Estimates, from a fitted model

Table. ML-estimated bandgap [electronvolts].
SeI4 | 1.20
MgAlSiH | 0.89
RbY3VAg5Se10 | 0.96
Nd4InSbO9 | 3.66
CaGaSeO | 3.04
Cu1.8S0.85Pt0.15 | 1.41
Zn0.72Cu0.28O | 2.35
LuCuPS4 [Ama2] | 2.54